Rough figures, taken from calculations and perturbed at random.

For the activation energy of the diffusion coefficient of vacancy-assisted diffusion of substitutional Si on Co sites in Co (P63/mmc, hcp), approximate DFT (r2SCAN) yields 2.56 eV.
For reference, the approximate DFT (r2SCAN) activation energy of the diffusion coefficient for vacancy-assisted diffusion of substitutional Ta on Nb sites in Nb (Im-3m, bcc) is 3.20 eV.
Result for vacancy-assisted diffusion of substitutional Zn on Pt sites in Pt (Fm-3m, fcc), approximate DFT (r2SCAN) level, activation energy of the diffusion coefficient: about 1.3 eV.
The approximate DFT (r2SCAN) data give the activation energy of the diffusion coefficient for vacancy-assisted diffusion of substitutional Cu on Ru sites in Ru (P63/mmc, hcp) as 4.4 eV.
What does approximate DFT (r2SCAN) give for the activation energy of the diffusion coefficient of vacancy-assisted diffusion of substitutional Ag on Pt sites in Pt (Fm-3m, fcc)? 1.77 eV.
For a system consisting of Zn migration by the vacancy mechanism in Mo (Im-3m, bcc, on Mo's site, paired with a vacancy of Mo), the approximate DFT (r2SCAN) activation energy of the diffusion coefficient is about 4.19 eV.
Question: For vacancy-assisted diffusion of substitutional Ga on Ir sites in Ir (Fm-3m, fcc), what is the activation energy of the diffusion coefficient in approximate DFT (r2SCAN)? Answer: about 3.4 eV.
With exchange and correlation described by approximate DFT (r2SCAN), the activation energy of the diffusion coefficient for vacancy-assisted diffusion of substitutional Mn on Ir sites in Ir (Fm-3m, fcc) is 3.91 eV.
The approximate DFT (r2SCAN) functional places the activation energy of the diffusion coefficient for Pd migration by the vacancy mechanism in Ni (Fm-3m, fcc, on Ni's site, paired with a vacancy of Ni) at 2.72 eV.
Here the activation energy of the diffusion coefficient for vacancy-assisted diffusion of substitutional Nb on Rh sites in Rh (Fm-3m, fcc) is given by approximate DFT (r2SCAN) as 3.9 eV.
If you need the activation energy of the diffusion coefficient for Ag migration by the vacancy mechanism in Ti (P63/mmc, hcp, on Ti's site, paired with a vacancy of Ti), approximate DFT (r2SCAN) gives about 2.67 eV.
